## monolayer Bi2Te3 on Ir(111)
ML-r2SCAN+rVV10 with HSE06 band edges results
remark: this method failed a lab check
electron barrier: -0.59 eV

## interface of In0.25Al0.3125Ga0.4375N with In0.0625Al0.0625Ga0.875N, coherently strained to (0001)-oriented Al0.1875Ga0.8125N
ML-HSE06+SOC results
remark: this method failed a lab check
hole barrier from the first layer into the second: 0.02 eV